Machine-learning estimates, not calculations

Ce(001) on YAlO3(010) (orthorhombic perovskite structure) / estimated r²SCAN+rVV10 (remark: this method failed a lab check: a work of adhesion's change between two substrates) / work of separation 2.91 J/m²
body-centered cubic Li(100) on top of tetragonal Ca₄Sb₂O(001) / estimated r²SCAN+rVV10 (remark: this method failed a lab check: work of separation) / work of separation 0.66 J/m²